ML-r²SCAN gives NdPt2In intermetallic (space group P63/mmc) a shear modulus of 38.4 GPa.
ML-r2SCAN with HSE06 band edges predicts that carbon at the oxygen position in Pr5Si2O8(SeO3)3F (space group P-1) (remark: further charges may be stable; 4f levels left out) has a transition level above valence band (+1/0) of 2.71 eV.
ML-r²SCAN predicts that tetragonal double perovskite strontium zinc tungstate has a mean lattice thermal conductivity with one isotope of each element at 300 K by the Boltzmann equation in r2SCAN of 2.24 W/(m K).
ML-r²SCAN predicts that ZnW7 intermetallic (space group Im-3m) has a bulk modulus of 288 GPa.
ML-r²SCAN gives Pd on H-terminated diamond(001) an interface energy of 1.70 J/m².
ML-r²SCAN gives the crystalline V3ScN4/amorphous Al2O3 interface, with 7 interfacial O atoms per nm² (remark: a learned potential made the glass; this method failed a lab check) an effective work function of 5.49 eV.
ML-r2SCAN+rVV10 with HSE06 band edges predicts that an orthorhombic NiGe(101) contact to hexagonal K3As(0001), lattice match 2 (remark: this method failed a lab check) has an electron barrier of -0.11 eV.
ML-r²SCAN gives MgCuAs2 (magnesium copper arsenide) (space group Fmmm) (remark: without LO-TO splitting) a highest zone-center phonon frequency of 272 cm⁻¹.
ML-r²SCAN gives Ti4AlIr intermetallic (space group P-6) an estimated band gap of 0.00 eV.
ML-r²SCAN gives Zr2AlSnB (space group P4/mmm) a plasma frequency of 3.36 eV.
ML-r²SCAN gives the (110) facet of MgAg2Hg intermetallic (space group I-4m2) a work function of 4.16 eV.
ML-r2SCAN+rVV10 predicts that C10H8RuN2S2 (space group P63/m) has a mean electron effective mass of 4.2 electron masses.
ML-HSE06 gives iron at the magnesium position in MgZn2O3 (magnesium zinc oxide) (space group Imm2) (remark: further charges may be stable) a transition level above valence band (+1/0) of 2.57 eV.
ML-r²SCAN gives the (110) surface of PdPtSn4 (space group P4/mmm) a work function of 4.45 eV.
ML-r²SCAN predicts that Ba in Ru at 800 K has a free energy of segregation to grain boundaries of -1.89 eV.
ML-r²SCAN gives HfNbPd2 intermetallic (space group R-3m) a bulk modulus of 177 GPa.
ML-GW (G0W0 from HSE06) predicts that Ag2CdSiSeS3 (space group C2/m) has an estimated band gap of 2.31 eV.
ML-r²SCAN predicts that La3CO2 (space group Immm) has a bulk modulus of 117 GPa.
ML-r2SCAN on a learned potential's paths gives nitrogen vacancy hopping in Mg2AgN (magnesium silver nitride) (space group Cmcm) (path: the easiest) a migration barrier of 2.04 eV.
ML-r²SCAN gives a Ge3Si(100) slab (space group I-42d) an ionization potential of 4.97 eV.
an ML model of a dielectric-dependent hybrid + SOC predicts that β-Al0.25In0.25Ga1.5O3/β-(InxGa1−x)2O3 (x = 0.25) on a (001) β-Ga2O3 substrate (remark: this method failed a lab check) has a hole barrier from the first layer into the second of -0.11 eV.
ML-r2SCAN+rVV10 predicts that Sr4H8FLiO2 (space group P31m) has a formation energy of -1.44 eV per atom.
ML-HSE06 gives SrMg2WO6 (strontium magnesium tungsten oxide) (space group C2/m) an estimated band gap of 4.90 eV.
ML-r2SCAN+rVV10 predicts that LiLaSe2 (lithium lanthanum selenide) (space group R-3m) (remark: without LO-TO splitting) has a highest zone-center phonon frequency of 235 cm⁻¹.